BaSrMgSbAs (Cmc21) was studied in ML-r²SCAN+rVV10 and r²SCAN, where its sum of IR intensities equals 1287 km/mol. Within ML-r2SCAN, Cu2InAlP4Se2 (P3m1) is found to have a sum of IR intensities of 1426 km/mol. Within ML-r2SCAN, Sc2ErO4I (P4/mmm) is found to have a sum of IR intensities of 7547 km/mol. Within ML-r²SCAN+rVV10 and r²SCAN, Ca4PbSe5 (C2/m) is found to have a sum of IR intensities of 3235 km/mol. Within ML-r2SCAN, AgCrV4AsO16 (R3) is found to have a sum of IR intensities of 30943 km/mol. Within ML-r2SCAN, SrGa2O4 (strontium gallate) (P2_1) is found to have a sum of IR intensities of 3689 km/mol. GaBe2CuTe4 (I-42m) was studied in ML-r²SCAN+rVV10 and r²SCAN, where its sum of IR intensities equals 1969 km/mol. Within ML-r2SCAN, Sc2Mo3O12 (C2/c) is found to have a sum of IR intensities of 19883 km/mol. Zr3Cu2Ce16O40 (I4/m) was studied in ML-r2SCAN, where its sum of IR intensities equals 48618 km/mol. Within ML-r2SCAN, Sc2SiO4Se (Pbcm) is found to have a sum of IR intensities of 8199 km/mol. Within ML-r2SCAN, W3AlBe9Na5O22 (R3) is found to have a sum of IR intensities of 31860 km/mol. InScBaTe4 (I-4) was studied in ML-r²SCAN+rVV10 and r²SCAN, where its sum of IR intensities equals 1395 km/mol. TlNaBr4 (Pnna) was studied in ML-r²SCAN+rVV10 and r²SCAN, where its sum of IR intensities equals 464 km/mol. CsC2PH6Ge2 (C2/c) was studied in ML-r2SCAN, where its sum of IR intensities equals 1220 km/mol. Mg6TiO8 (Fm-3m) was studied in ML-r2SCAN, where its sum of IR intensities equals 10321 km/mol. Co2S3H3Cl (C2/m) was studied in ML-r²SCAN+U and HSE06, where its sum of IR intensities equals 1528 km/mol. Within ML-r2SCAN, Sn3Ba2O8 (P6_3mc) is found to have a sum of IR intensities of 7741 km/mol. Mg3(AsO4)2 (Cmce) was studied in ML-r²SCAN+U and HSE06, where its sum of IR intensities equals 7092 km/mol. Hg5NaI11 (Amm2) was studied in ML-r²SCAN+rVV10 and r²SCAN, where its sum of IR intensities equals 1097 km/mol. PaCF (R-3m) was studied in ML-r2SCAN, where its sum of IR intensities equals 4870 km/mol. Cr3YLaO12 (P-42_1m) was studied in ML-r2SCAN, where its sum of IR intensities equals 14713 km/mol. Within ML-r²SCAN and HSE06, Ba2GdB2O6Br (P2_1/m) is found to have a sum of IR intensities of 8866 km/mol. Au2SnGeSe4 (I222) was studied in ML-r²SCAN+rVV10 and r²SCAN, where its sum of IR intensities equals 876 km/mol. Within ML-r²SCAN+U and HSE06, Co3ZnS4 (P-43m) is found to have a sum of IR intensities of 1845 km/mol.